Calculated results with some random noise added

monoclinic HfO2, vacancy left by a missing O atom immediately neighbouring Al on the Hf sublattice | approximate HSE06 | E_B (neutral): 3.72 eV
baddeleyite (ZrO2), C on O's site next to C on O's site | approximate HSE06 (remark: a level of C_O–C_O may be missing) | transition level for -2/-4 relative to the VBM: 4.45 eV
HfZrO4 (Pc), Ti occupying one Hf site as a nearest neighbour of one Mg atom in place of a host Hf atom, an ordered alloy | approximate HSE06 | ε(0/-2) referenced to the valence band edge: 0.58 eV